Surrogate-model predictions

{"formula": "TiAl-terminated Ti₃AlN (001)/Zn (0001) interface", "xc": "ML-estimated r2SCAN+rVV10", "remark": "this method has passed no lab check, and failed one on pairs that react", "ideal work of separation [J/m²]": 2.1}
{"formula": "tetragonal LaCuOSe (101) on a β-Li₃Sb (111) substrate", "xc": "ML-estimated r2SCAN+rVV10", "ideal work of separation [J/m²]": 1.13}
{"formula": "orthorhombic Ir₂Si (010) on a cubic ZrMo₂ (110) substrate", "xc": "ML-estimated r2SCAN+rVV10", "ideal work of separation [J/m²]": 5.35}
{"formula": "tetragonal BaNb₄O₆ (001) on a cubic GaSb (100) substrate", "xc": "ML-estimated r2SCAN+rVV10", "remark": "this method failed a lab check: work of separation", "ideal work of separation [J/m²]": 1.18}
{"formula": "tetragonal MnGa (001) on a rhombohedral Sr₂NI (101̄1) substrate", "xc": "ML-estimated r2SCAN+rVV10", "remark": "this method failed a lab check: work of separation", "ideal work of separation [J/m²]": 0.77}
{"formula": "Fm-3m ZrN(100) on F-43m LiZnN(100)", "xc": "ML-estimated r2SCAN+rVV10", "remark": "this method failed a lab check: work of separation", "ideal work of separation [J/m²]": 1.54}
{"formula": "rhombohedral Bi₄Se₃ (0001) on a monoclinic SrSiO₃ (101̄) substrate", "xc": "ML-estimated r2SCAN+rVV10", "remark": "this method failed a lab check: work of separation", "ideal work of separation [J/m²]": 0.44}
{"formula": "C11b TaNi₂ (112) on a monoclinic Pt₅Se₄ (001) substrate", "xc": "ML-estimated r2SCAN+rVV10", "ideal work of separation [J/m²]": 2.72}
{"formula": "orthorhombic FeAl₃Si₂ (001) on a cubic TaIr₃ (100) substrate", "xc": "ML-estimated r2SCAN+rVV10", "ideal work of separation [J/m²]": 5.53}
{"formula": "trigonal BaMg₂As₂ (0001) on a tetragonal Cu₂ZnGeS₄ (001) substrate", "xc": "ML-estimated r2SCAN+rVV10", "ideal work of separation [J/m²]": 1.02}
{"formula": "Fm-3m NbC(100) on F-43m BN(100)", "xc": "ML-estimated r2SCAN+rVV10", "remark": "this method failed a lab check: work of separation", "ideal work of separation [J/m²]": 1.93}
{"formula": "cubic Ni₃Ge (110) on a cubic PtAl (110) substrate", "xc": "ML-estimated r2SCAN+rVV10", "ideal work of separation [J/m²]": 4.31}
{"formula": "OsB₂ (210)/AgMg (110) interface", "xc": "ML-estimated r2SCAN+rVV10", "remark": "this method has passed no lab check, and failed one on pairs that react", "ideal work of separation [J/m²]": 2.44}
{"formula": "B1 NdS (100) on a tetragonal TiAl (110) substrate", "xc": "ML-estimated r2SCAN+rVV10", "ideal work of separation [J/m²]": 1.92}
{"formula": "orthorhombic CoB (110) on an orthorhombic Ag₃Sn (001) substrate", "xc": "ML-estimated r2SCAN+rVV10", "ideal work of separation [J/m²]": 2.63}
{"formula": "F-43m LiZnN(110) on R-3c Ga2O3(01-12)", "xc": "ML-estimated r2SCAN+rVV10", "ideal work of separation [J/m²]": 2.09}
{"formula": "rhombohedral RbPrSe₂ (101̄4) on an orthorhombic Ca₃SiO (100) substrate", "xc": "ML-estimated r2SCAN+rVV10", "ideal work of separation [J/m²]": 0.67}
{"formula": "cubic ScPt (111) on a rhombohedral Ti₅Al₂C₃ (0001) substrate", "xc": "ML-estimated r2SCAN+rVV10", "ideal work of separation [J/m²]": 3.63}
{"formula": "P-3m1 CaZn2P2(10-11) on P-421m BaTe3(001)", "xc": "ML-estimated r2SCAN+rVV10", "ideal work of separation [J/m²]": 0.34}
{"formula": "Cu(111) on AlN(10−10) (wurtzite structure)", "xc": "ML-estimated r2SCAN+rVV10", "remark": "this method failed its lab check", "ideal work of separation [J/m²]": 2.09}
{"formula": "tetragonal Hf₅Te₄ (110) on a monoclinic LaTaO₄ (100) substrate", "xc": "ML-estimated r2SCAN+rVV10", "remark": "this method failed a lab check: work of separation", "ideal work of separation [J/m²]": 0.94}
{"formula": "Sr-terminated SrZrO₃ (101)/Sn (100) interface", "xc": "ML-estimated r2SCAN+rVV10", "remark": "this method failed a lab check: a work of adhesion's change between two substrates", "ideal work of separation [J/m²]": 0.79}
{"formula": "Pm-3m LuPd(111) on P63/mmc Ti3Al(0001)", "xc": "ML-estimated r2SCAN+rVV10", "ideal work of separation [J/m²]": 3.1}
{"formula": "tetragonal FePt (001) on a tetragonal Ga₂Te₅ (100) substrate", "xc": "ML-estimated r2SCAN+rVV10", "remark": "this method failed a lab check: work of separation", "ideal work of separation [J/m²]": 2.08}